orthorhombic C6H5AgN2O2S in #19 was studied in ML-r²SCAN+rVV10, where its electron band mass equals 6.1 m_0. Within ML-r2SCAN, the (0001) face of hexagonal RhCu5 in #189 is found to have a surface energy of 1.63 J/m2. The (11-20) surface of Ga2Be13Te14 in P3m1 was studied in ML-r²SCAN+rVV10, where its E_vac − E_VBM equals 4.98 eV. MAX-phase Ti2AlN(0001)/cubic ScS(100) was studied in ML-r²SCAN+rVV10 (remark: this method failed a lab check), where its work of separation equals 2.46 J/m2. Interstitial Sn in Sn4GeS10 in R-3m was studied in ML-HSE06 (remark: further charges may be stable), where its (+/0) level relative to the valence band maximum equals 1.65 eV. Within ML-r²SCAN with HSE06 band edges, O vacancy in Mn2SiO4 in I-42d (remark: further charges may be stable) is found to have a (0/-) level relative to the valence band maximum of 4.32 eV. orthorhombic Zr2PdPt in #38 was studied in ML-r2SCAN, where its modulus of rigidity (G) equals 44.9 GPa. Within ML-r²SCAN+rVV10, V(110) on PdSi(011) (MnP structure) (remark: this method failed a lab check) is found to have a work of separation of 3.97 J/m2.